Estimates for ideal, clean interfaces

FePt(101) on a W5Si3(110) substrate
functional: surrogate r2SCAN+rVV10
ideal work of separation: 4.1 J/m^2

Fm-3m Cu(100) on Pm-3m Ti3AlN(100)
functional: surrogate r2SCAN+rVV10
ideal work of separation: 3.1 J/m^2

LiTl(111) on a RbNdSe2(0001) substrate
functional: surrogate r2SCAN+rVV10
remark: this method failed a lab check: work of separation
ideal work of separation: 0.4 J/m^2

Fm-3m NbC(100) on Pm-3n Mo3Si(100)
functional: surrogate r2SCAN+rVV10
ideal work of separation: 2.7 J/m^2

Pb(111) on a BaZrO3(110) substrate
functional: surrogate r2SCAN+rVV10
remark: this method failed a lab check: work of separation
ideal work of separation: 0.5 J/m^2

YSF(10-10) on a LaSF(001) substrate
functional: surrogate r2SCAN+rVV10
ideal work of separation: 0.5 J/m^2

BaPd(010) on a V2B3(111) substrate
functional: surrogate r2SCAN+rVV10
ideal work of separation: 1.6 J/m^2

Pd2Si(11-21) on a SrCu2O2(100) substrate
functional: surrogate r2SCAN+rVV10
remark: this method failed a lab check: work of separation
ideal work of separation: 1.6 J/m^2

Mo(110) on NiSi2(110)
functional: surrogate r2SCAN+rVV10
remark: this method has passed no lab check, and failed one on pairs that react
ideal work of separation: 4.4 J/m^2

P4/nmm AgLaOS(001) on I-42m Cu2ZnSiTe4(001)
functional: surrogate r2SCAN+rVV10
ideal work of separation: 1.2 J/m^2

TaSi2(0001) on a SrZn2As2(10-11) substrate
functional: surrogate r2SCAN+rVV10
remark: this method failed a lab check: work of separation
ideal work of separation: 1.4 J/m^2

Pd13Te3(111) on a cubic C(111) substrate
functional: surrogate r2SCAN+rVV10
remark: this method failed a lab check: work of separation
ideal work of separation: 3.8 J/m^2

V6Si5(010) on a Ga4GeO8(001) substrate
functional: surrogate r2SCAN+rVV10
remark: this method failed a lab check: work of separation
ideal work of separation: 2.3 J/m^2

Na(110) on a PtP2(110) substrate
functional: surrogate r2SCAN+rVV10
remark: this method failed a lab check: work of separation
ideal work of separation: 1.5 J/m^2

Cu2SnTe3(010) on a Ni3P(110) substrate
functional: surrogate r2SCAN+rVV10
ideal work of separation: 1.4 J/m^2

Im-3m Na(110) on P2/c InTaO4(110)
functional: surrogate r2SCAN+rVV10
remark: this method failed a lab check: work of separation
ideal work of separation: 2.1 J/m^2

WSe2(0001) on a Rb2S(111) substrate
functional: surrogate r2SCAN+rVV10
ideal work of separation: 0.2 J/m^2

GaAs(110) on a CaGa2As2(11-20) substrate
functional: surrogate r2SCAN+rVV10
ideal work of separation: 0.9 J/m^2

TaIr3(100) on a BiSe2(100) substrate
functional: surrogate r2SCAN+rVV10
remark: this method failed a lab check: work of separation
ideal work of separation: 3.2 J/m^2

Ca(111) on ZrSi2(001)
functional: surrogate r2SCAN+rVV10
remark: this method has passed no lab check, and failed one on pairs that react
ideal work of separation: 1.9 J/m^2

P-6m2 NbN(10-10) on I4/m Ti4O5(100)
functional: surrogate r2SCAN+rVV10
ideal work of separation: 2.8 J/m^2

Zr5Si3(0001) on a Ti2O(0001) substrate
functional: surrogate r2SCAN+rVV10
ideal work of separation: 4.1 J/m^2

NbIr(101) on a CaZn2As2(0001) substrate
functional: surrogate r2SCAN+rVV10
remark: this method failed a lab check: work of separation
ideal work of separation: 2 J/m^2

Er(0001) on a SrAg5(11-21) substrate
functional: surrogate r2SCAN+rVV10
ideal work of separation: 2.3 J/m^2